A fitted model's guesses for materials that may not exist

tetragonal YSi$_{2}$(001)/cubic AlAs(100) interface, lattice match 3; ML-r²SCAN+rVV10 with HSE06 band edges (remark: this method failed a lab check); hole barrier: 0.9 eV
γ′-Cu$_{3}$Al(100)/rhombohedral RbTmO$_{2}$(0001) interface; ML-r²SCAN+rVV10 with HSE06 band edges (remark: this method failed a lab check; 4f levels left out); hole barrier: 0.7 eV
cubic HoTl(100)/stannite Cu$_{2}$CdSnTe$_{4}$(001) interface; ML-r²SCAN+rVV10 with HSE06 band edges (remark: this method failed a lab check; 4f levels left out); hole barrier: 0.2 eV
P63/mmc Ti(0001) on P21/m ZrSe3(001); ML-r²SCAN+rVV10 with HSE06 band edges (remark: this method failed a lab check); hole barrier: 1.1 eV
fcc Pd(111)/cubic MgTe$_{2}$(100) interface, lattice match 2; ML-r²SCAN+rVV10 with HSE06 band edges (remark: this method failed a lab check); hole barrier: 0.6 eV
I41md NbAs(001) on Fm-3m PbSe(110); ML-r²SCAN+rVV10 with HSE06 band edges (remark: this method failed a lab check); hole barrier: 0.4 eV
CsCl-type ThTe(110)/cubic GaSb(111)B interface, lattice match 2; ML-r²SCAN+rVV10 with HSE06 band edges (remark: this method failed a lab check); hole barrier: 0.2 eV
cubic TbHg(100)/cubic BaZrO$_{3}$(100) interface; ML-r²SCAN+rVV10 with HSE06 band edges (remark: this method failed a lab check; 4f levels left out); hole barrier: 4.5 eV